Machine-learning estimates, not calculations

wurtzite GaN, calcium substituting for gallium paired with lanthanum at a gallium site
functional: ML-predicted HSE06
binding energy (positive if they attract) (Ca_Ga(0) + La_Ga(0) → Ca_Ga–La_Ga(0)): 0.22 eV

monoclinic ZrO2 [P21/c], 1NN complex of Cl on the O sublattice with Mn substituting for Zr
functional: ML-HSE06
binding energy (positive if they attract) (Fermi level at mid-gap): 1.06 eV

baddeleyite-type HfO2, Ca on Hf's site next to Ca on Hf's site
functional: surrogate HSE06
pair binding energy (Ca_Hf(-1) + Ca_Hf(0) → Ca_Hf–Ca_Hf(-1)): 1.07 eV

C (carbon) [No. 227], pair made of vanadium on a lattice site and a C interstitial
functional: surrogate HSE06
binding energy (positive if they attract) (vanadium_C(+1) + C_i(0) → vanadium_C–C_i(+1)): 2.6 eV